Estimated by a model fitted to DFT

Crystal, System, Theory, Migration barrier [eV]
Pt, vacancy-assisted diffusion of substitutional gallium on platinum sites, ML-r2SCAN meta-GGA, 1.23
diamond-cubic C, "vacancy-assisted diffusion of substitutional oxygen on carbon sites, q = -2", ML-estimated HSE06 hybrid DFT, 5.78